TiGa3 on ZnSe(110) by ML-r2SCAN meta-GGA -> specific interfacial energy 0.96 J/m²
MnFrCs2F6 [I4/mmm], (112)-oriented surface, from the bulk band edges by ML-r²SCAN+U -> IP 5.34 eV